Estimated by a model fitted to DFT

According to estimated r²SCAN+rVV10, a Nb3Sn (110)/Pt5Se4 (001) junction has a work of separation of 3.45 J/m².
At the estimated r²SCAN+rVV10 level, the Na (110)/rock salt-type TaC (110) interface (remark: this method has passed no lab check, and failed one on pairs that react) shows a work of separation of 1.83 J/m².
At the estimated r²SCAN+rVV10 level, the Fe (110)/Ti-terminated 211 MAX-type Ti2SC (0001) interface (remark: this method has passed no lab check, and failed one on pairs that react) shows a work of separation of 4.56 J/m².
According to estimated r²SCAN+rVV10, an Al (111)/BaPbO3 (110) junction (remark: this method failed a lab check: work of separation) has a work of separation of 3.48 J/m².
According to estimated r²SCAN+rVV10, a Co2AlSi2 (0001)/TaS2 (0001) junction has a work of separation of 1.04 J/m².
According to estimated r²SCAN+rVV10, an YPt2 (100)/MgGeN2 (010) junction (remark: this method failed a lab check: work of separation) has a work of separation of 2.65 J/m².
At the estimated r²SCAN+rVV10 level, a CuInO2 (01-12)/Cu2O (110) junction shows a work of separation of 1.43 J/m².
According to estimated r²SCAN+rVV10, a CoGa3 (001)/V (110) junction has a work of separation of 3.95 J/m².